{"compound": "Ti6Pt", "space_group": "C2/m", "method": "ML-r2SCAN", "K0 [GPa]": 131}
{"compound": "amorphous SiO2/HfO2 gate stack with 50% Ce–50% Yb oxide dipole layer", "method": "ML-r2SCAN", "remark": "a learned potential made the glass; this method failed a lab check; the HfO2 is largely crystalline", "ΔVT [V]": -0.345}
{"compound": "4H-SiC–Dy0.6Nd0.4O1.5 interface", "method": "ML-r2SCAN with hybrid band edges", "remark": "a learned potential made the glass; this method failed a lab check; 4f levels left out", "conduction band offset (Dy0.6Nd0.4O1.5 relative to 4H-SiC) [eV]": -0.22}
{"compound": "K2ZrO3", "space_group": "Cmcm", "method": "ML-r2SCAN", "G-modulus [GPa]": 26.1}